Surrogate-model predictions

Ba₂OTe(001)/Tl₂PtCl₆(100) interface
functional: surrogate r²SCAN+rVV10
W_sep: 0.42 J/m2

SiC(110) (F4̄3m)/ScNbO₄(110) interface
functional: surrogate r²SCAN+rVV10
W_sep: 2.13 J/m2